README: all listed values are machine-learned estimates of what the stated method would give and should not be cited as calculations or measurements. Some random noise has been added.

For an extra Ag atom between lattice sites at the buried interface of Au-covered Ge(111) (remark: an idealized interface), ML-r2SCAN gives the segregation energy (negative when the best interface site is more stable than a site inside the semiconductor) as -1.5 eV.
The ML-r²SCAN+rVV10 functional places the relaxed work of separation for the La(111)-on-TiN(001) (rock salt type) interface carrying 6.2e14 atoms/cm² of B (remark: this method has passed no lab check, and failed one on pairs that react) at 2.02 J/m².
ML-HSE06 binding energy for neutral defects (isolated defects minus complex) for Se on Ge's site next to interstitial Li in diamond-cubic Ge (Fd-3m): 0.42 eV.
The short answer is that the ML-HSE06 binding energy (positive if they attract) (between neutral defects) for Si on Ge's site next to interstitial vanadium in alpha-quartz GeO2 (P3121) is 1.0 eV.
The ML-r2SCAN relaxed work of separation (impurity left on the energetically preferred surface) for Ta(110)/Nb₂O₅(111) (B-type pentoxide type) with S at a dose of 5.0e14 cm^-2 between film and substrate (remark: not checked against measurements) is about 0.1 J/m².
At the ML-HSE06 level, the attachment energy (one extra neutral interstitial joining a neutral cluster, positive if bound) for the defect in Si made by adding the Ti interstitial to the BeV cluster is 3.4 eV.
ML-r2SCAN puts the relaxed work of adhesion for the Ni(111)/Ga₂O₃(0001) (corundum structure) junction incorporating B at 1/3 monolayer coverage (remark: not checked against measurements) at 3.3 J/m².
Going by ML-HSE06, the total binding energy (fully separated minus clustered, neutral charge states throughout) for a vacant site bordered by one In and one Be in substitutional positions in diamond-cubic germanium should be about 1.8 eV.
According to ML-HSE06, the binding energy (positive if they attract) (between neutral defects) for Ni on Ge's site next to interstitial N in diamond-cubic Ge (Fd-3m) equals 1.3 eV.
